Calculated results with some random noise added

[approximate hybrid DFT (HSE06)] 4H-SiC, complex of B at the C position and S at the C position: (-1/0) acceptor level below the conduction band = 0.53 eV
[approximate hybrid DFT (HSE06)] HfO2 (Pca21), F on O's site next to a vacancy of O: (0/+1) donor level below the conduction band = 1.55 eV